Surrogate-model predictions

Compound & Theory & Remark & Interfacial work of separation [J/m2] \\
\hline
Sb$_2$Te(0001)/Ta$_4$AlC$_3$(0001) stack & ML-estimated r2SCAN+rVV10 & - & 1.83 \\
Cmcm CaAg(111) on P63mc BeO(11-20) & ML-estimated r2SCAN+rVV10 & this method failed a lab check: work of separation & 0.55 \\
WP$_2$(010)/Cr$_3$C(001) stack & ML-estimated r2SCAN+rVV10 & - & 5.18 \\
FeCo(110)/PtGe$_2$(010) stack & ML-estimated r2SCAN+rVV10 & - & 2.89 \\
LaPt$_2$(100)/CoB(110) stack & ML-estimated r2SCAN+rVV10 & - & 3.13 \\
NbP(103)/Nd(0001) stack & ML-estimated r2SCAN+rVV10 & - & 2.83 \\
ZrTe(10-10)/PdGa(100) stack & ML-estimated r2SCAN+rVV10 & - & 0.89 \\
Nb$_2$C(100)/GeF$_2$(100) stack & ML-estimated r2SCAN+rVV10 & this method failed a lab check: work of separation & 3 \\